Estimates from a network trained on simulations for possibly hypothetical materials (not simulated directly)

With ML-r2SCAN+rVV10, we obtain for Si<sub>46</sub>H<sub>26</sub>Cl<sub>6</sub> (P6<sub>3</sub>/mmc, no. 194) a m<sub>e</sub>* (DOS) of 1.7 m_e.
With ML-r2SCAN+rVV10, we obtain for CsReHF<sub>3</sub> (Ama2, no. 40) a m<sub>e</sub>* (DOS) of 12 m_e.
With ML-r2SCAN+rVV10, we obtain for C<sub>20</sub>H<sub>20</sub>F<sub>2</sub>TiN<sub>4</sub>O<sub>2</sub> (P-1, no. 2) a m<sub>e</sub>* (DOS) of 13 m_e.
Calculations on Ca3AsBr2F (P4/mmm) with ML-r2SCAN+rVV10 yield a m<sub>e</sub>* (DOS) of 0.7 m_e.
With ML-r2SCAN+rVV10, we obtain for C<sub>2</sub>H<sub>7</sub>BaO<sub>8</sub>P (P2<sub>1</sub>/c, no. 14) a m<sub>e</sub>* (DOS) of 9 m_e.
With ML-r2SCAN+rVV10, we obtain for Mg<sub>2</sub>BN<sub>2</sub>Br (C2/c, no. 15) a m<sub>e</sub>* (DOS) of 0.4 m_e.
With ML-r²SCAN, we obtain for magnesium pyrovanadate (C2/m, no. 12) a m<sub>e</sub>* (DOS) of 6 m_e.
Calculations on ordered Sr<sub>0.75</sub>Ca<sub>0.25</sub>Te (P4/mmm, no. 123) with ML-r2SCAN+rVV10 yield a m<sub>e</sub>* (DOS) of 0.8 m_e.